According to ML-r²SCAN+U, MnLu2O4 (Cccm) has a hole effective mass mp* of 4.3 mₑ.
According to ML-r2SCAN, Sn2GeO6 (P42/mnm) has a hole effective mass mp* of 1.54 mₑ.
According to ML-r²SCAN+rVV10, Y2PbS4 (P-1) has a hole effective mass mp* of 0.88 mₑ.
According to ML-r²SCAN+rVV10, SbKrF7 (P21/c) has a hole effective mass mp* of 25.2 mₑ.
At the ML-r2SCAN level, Sr3Cu3(AsO4)4 (P21/c) shows a hole effective mass mp* of 14.0 mₑ.
At the ML-r²SCAN+rVV10 level, LiGeO2F (Pnma) shows a hole effective mass mp* of 2.37 mₑ.
At the ML-r²SCAN+rVV10 level, Pb2Cl3F3 (P-62m) shows a hole effective mass mp* of 1.94 mₑ.
According to ML-r2SCAN, Mg2Li3F7 (Cmc21) has a hole effective mass mp* of 14.5 mₑ.
At the ML-r2SCAN level, Pb2K2Ge2O7 (P-3) shows a hole effective mass mp* of 2.79 mₑ.
At the ML-r2SCAN level, Hf2CaMgO6 (Imm2) shows a hole effective mass mp* of 1.96 mₑ.
According to ML-r²SCAN+rVV10, Cs3La2PuS6 (C2/m) has a hole effective mass mp* of 18.7 mₑ.
At the ML-r2SCAN level, LiW2O6B (C2/c) shows a hole effective mass mp* of 2.72 mₑ.